| Compound | Space group | System | Theory | Remark | (0/-) CTL above the VBM [eV] |
|---|---|---|---|---|---|
| germanium disulfide (GeS2) | P42/nmc | Nd dopant on a Ge site | ML-HSE06 | further charges may be stable; 4f levels left out | 0.61 |
| Tm3Gd5O12 | Pmna | Si on Tm's site | ML-HSE06 | further charges may be stable; 4f levels left out | 4.89 |
| ScGeF7 | P2_1/m, monoclinic | V_Ge | ML-r²SCAN with HSE06 band edges | further charges may be stable | 3.13 |
| ZnGeP2 (ZGP) | I-42d, tetragonal | Al_Ge | ML-r²SCAN with HSE06 band edges | further charges may be stable | 0.04 |